# A fitted model's guesses for possibly hypothetical materials

ZnBeS2 (zinc beryllium sulfide) (No. 33), (120) surface plane by ML-r2SCAN+rVV10 -> surface energy 0.69 J/m²
CoHf on amorphous HfO2 by ML-r²SCAN (remark: a learned potential made the glass) -> unrelaxed work of separation 3.55 J/m²